Values estimated by a neural network (not first-principles results):

ZrOSe (#198), zirconium monovacancy, defect formation energy minimized over growth conditions
functional: ML-r2SCAN with HSE06 band edges
remark: further charges may be stable
formation energy at the VBM for charge state +2: 3.7 eV